Estimates, from a fitted model

# ML-estimated bandgap [electron volts]; ML-estimated highest phonon frequency [cm^-1]
Cs2KBiBr0.6Cl5.4 (space group Fm-3m) = 3.19 260
Sc0.96La0.04CuOSe = 2.12 530
CsSrSb = 1.52 140
Mo0.9S0.1C4O4F6 = 2.35 1800
Sr6Ta2Al3Fe3O20 = 2.45 800
La10Te14O (space group I4_1/acd, no. 142) = 1.16 210
Sr0.06Pb0.94SO4 = 5.05 1200
Cu2RuO4 = 0.56 670
YScO2.6S0.4 (space group Pnma, no. 62) = 4.35 610
Li1.9Cu0.1S = 3.38 460
Br4Li6O = 6.25 440
RbNiI3 = 1.48 210
Li2SiS3 = 4.18 580
Ag2HfF2(SeO3)2 = 3.20 830
Cu2CdGeS1.2Se2.8 = 1.53 350
Sn0.84In0.16O2 = 3.78 790